# ML estimates (not simulated directly)

* YLaK2C16O16 (P-3, no. 147), In-on-K substitution (In_K): ML-r²SCAN with HSE06 band edges (remark: further charges may be stable) transition level ε(0/+) measured from the VBM 1.76 eV
* orthorhombic Hf3AlN(001)/rhombohedral Ba3V2O8(01-12) Schottky contact: ML-r²SCAN+rVV10 with HSE06 band edges (remark: this method failed a lab check) electron Schottky barrier 0.65 eV
* Au4SrRa4 (C2/m, no. 12): ML-DFT-r2SCAN plasma energy 2.56 eV
* Ga2TiMgB3 (P-3m1, no. 164): ML-DFT-r2SCAN (remark: without LO-TO splitting) highest phonon wavenumber at q = 0 (without LO–TO splitting) 774 cm^-1
* Zr3Lu4O12 (P-1, no. 2), (112) facet: ML-DFT-r2SCAN ionization potential 6.36 eV
* WAlGd2N5 (Ima2, no. 46): ML-r²SCAN+rVV10 predicted Eg 1.32 eV
* TlH5P2O8 (C2/c, no. 15): ML-r²SCAN+U (remark: without LO-TO splitting) highest phonon wavenumber at q = 0 (without LO–TO splitting) 3238 cm^-1
* Sn (Fd-3m), dilute Y solute: ML-DFT-r2SCAN enthalpy of solution from the pure element 0.08 eV
* Ru(0001)/monolayer MoSi2N4 junction: ML-r²SCAN+rVV10 with HSE06 band edges (remark: this method failed a lab check) electron Schottky barrier 0.35 eV
* Y4C5 (Pbam, no. 55), (001) facet: ML-RPBE energy of carbon adsorption with the revised Perdew–Burke–Ernzerhof (RPBE) functional 2.29 eV
* cubic Ca(111) deposited on GaSe(0001) [P6_3/mmc]: ML-r²SCAN+rVV10 (remark: this method failed a lab check) W_sep 1.19 J/m²
* amorphous Si96Al4 oxynitride with 31% N: ML-DFT-r2SCAN (remark: a learned potential made the glass) ΔEf -2.23 eV per atom
* Ga2AsSb/Al2O3 interface: ML-r²SCAN with hybrid band edges (remark: a learned potential made the glass; this method failed a lab check) electron tunneling barrier 2.62 eV
* ZrC(100)/monolayer Bi2Se3 junction: ML-r²SCAN+rVV10 ideal work of separation (unrelaxed) 0.57 J/m²
* bilayer Cr2BiS2: ML-r²SCAN+rVV10 (remark: this method failed a lab check) work of separation W_sep 0.414 J/m²
* amorphous molybdenum-aluminum-zinc-boron (34 at.% Mo, 16 at.% Al, 15 at.% Zn and 35 at.% B): ML-DFT-r2SCAN (remark: a learned potential made the glass; the modulus is about 15% above a fully relaxed glass's) Young's modulus 197 GPa
* Ti3Sc2O9 (C2/m, no. 12): ML-r²SCAN+rVV10 E_form -3.50 eV per atom
* cubic GaSb(110)/GdInAs2(112) [P-4m2] [zincblende (110)] stack: ML-r²SCAN+rVV10 with HSE06 band edges (remark: 4f levels left out) valence band lineup (GaSb measured from GdInAs2) 0.46 eV
* KGe2N3 (Cmc2_1, no. 36): ML-DFT-r2SCAN hole effective mass mp* 1.89 m₀
* KTa0.75Nb0.25O3/SrHfO3 on PbZr0.5Sn0.5O3(001): an ML model of a dielectric-dependent hybrid + SOC (remark: this method failed a lab check) valence band lineup (KTa0.75Nb0.25O3 measured from SrHfO3) 0.56 eV
* Hf5Si3/ZnO(0001) contact: ML-DFT-r2SCAN specific interface energy γi -3.02 J/m²
* Sn2In3Ag (Cmmm, no. 65): ML-DFT-r2SCAN E_form 0.09 eV per atom
* glassy Sn20.1Zn7.9Si7.9O64: ML-r²SCAN+rVV10 (remark: a learned potential made the glass) ρ 5.45 g cm⁻³
* Sc2Ta3NbZn8Pt3 (P-3m1): ML-DFT-r2SCAN plasma energy 2.51 eV
* amorphous Si42In34Zr14B10 oxynitride with 16% N: ML-r²SCAN with HSE06's shift (remark: a learned potential made the glass; this method failed a lab check) predicted optical band gap (Tauc) 3.86 eV
* amorphous Sb34Te36Se15S15: ML-r²SCAN with HSE06's shift (remark: a learned potential made the glass; this method failed a lab check) predicted optical band gap (Tauc) 0.87 eV
* interface of β-Al0.25In0.25Ga1.5O3 with β-Al0.5Ga1.5O3 (substrate: β-Al0.25Ga1.75O3(010)): an ML model of a dielectric-dependent hybrid + SOC (remark: this method failed a lab check) conduction band lineup (β-Al0.5Ga1.5O3 measured from β-Al0.25In0.25Ga1.5O3) 0.51 eV
* Fe7B3 (P6_3mc, no. 186), (10-10) facet: ML-DFT-r2SCAN energy of nitrogen adsorption with the regularized-restored SCAN (r²SCAN) functional -1.20 eV
* glassy germanium-silicon-arsenic-selenium (21 at.% Ge, 16 at.% Si, 10 at.% As and 53 at.% Se): an ML model of a learned potential ρ 3.91 g cm⁻³
* CaSe (P4_2/mnm, no. 136), F-on-Se substitution (F_Se): an ML model of the study of a defect (r²SCAN, against HSE06's band edges) (remark: further charges may be stable) defect formation energy at mid-gap under the most favorable growth conditions 0.27 eV
* Ni5Ga3 on CdS(0001): ML-DFT-r2SCAN specific interface energy γi 0.88 J/m²
* SnZn3Zr2 (Fmmm, no. 69): ML-DFT-r2SCAN E_form -0.40 eV per atom